Output of a DFT surrogate for real and hypothetical materials (not simulated directly).

At the ML-r²SCAN+D3 level, As$_{23}$S$_{16}$Se$_{61}$ glass (remark: a learned potential made the glass) shows a formation energy of 0.03 eV/atom.

According to ML-r2SCAN, glassy B$_{25}$Fe$_{60}$Hf$_{15}$ (remark: a learned potential made the glass; the modulus is about 15% above a fully relaxed glass's) has a Young's modulus of 168 GPa.

According to ML-r²SCAN on a learned potential's paths, Cs migration by the interstitial mechanism in Cs3Al3OSe4S (P21/c) (charge: 2, path: the easiest) has a migration barrier of 0.24 eV.

At the ML-r²SCAN+rVV10 with HSE06 band edges level, P4/nmm BaHfN2(001) on P-3m1 HfS2(0001) shows a valence offset (film less substrate) of 1.13 eV.

At the ML-r²SCANh level, rhombohedral Mg$_{24}$SbN$_{15}$ (#166) shows a formation energy of -0.79 eV per atom.

According to ML-r²SCAN and r²SCAN+rVV10, (PuO2)2(C2O4)(OH)2·2H2O (P-1) has an electronic permittivity of 3.23.

According to ML-r2SCAN, OsTc3N2 (P-6m2) has a formation energy of -0.15 eV per atom.

At the ML-r²SCAN+rVV10 with HSE06 band edges level, BeO(10-10)/MgGeAs$_2$(110) shows a valence offset (film less substrate) of -3.98 eV.

According to ML-r²SCAN with HSE06 band edges, an Ir$_2$Si contact to H-terminated diamond(110) (remark: this method failed a lab check) has an electron barrier of 4.91 eV.

According to ML-HSE06 + spin-orbit coupling, In0.5625Al0.4375As0.875Sb0.125/In0.75Al0.1875Ga0.0625As on InAs(001) (remark: this method failed a lab check) has an electron barrier from the first layer into the second of -0.30 eV.

According to ML-r2SCAN, trigonal SrCo$_3$Ge (#150) has a formation energy of -0.08 eV per atom.

According to ML-DD-RSH-CAM, a Sr interstitial ($\mathrm{Sr_{i}}$) in monoclinic Sr$_3$Mo$_2$O$_9$ (#15) (remark: further charges may be stable) has a transition level above valence band (+1/0) of 4.18 eV.

At the ML-r2SCAN level, triclinic Ba$_2$Tl$_2$OsSeBr$_8$ (#2) shows a bulk modulus of 17.5 GPa.

According to ML-HSE06 + spin-orbit coupling, InAs$_{0.6875}$P$_{0.3125}$/In$_{0.25}$Al$_{0.75}$Sb on a (001) InP substrate (remark: this method failed a lab check) has an electron barrier from the first layer into the second of 0.87 eV.

According to ML-r²SCAN+rVV10, TmMg(110) deposited on LaRhO$_3$(110) (remark: this method failed a lab check) has a work of separation of 4.84 J/m².

At the ML-r²SCAN+U level, the (10-11) rhombohedral ScCr$_2$W$_2$O$_3$F$_9$ surface (#155) shows a surface energy of 1.08 J/m².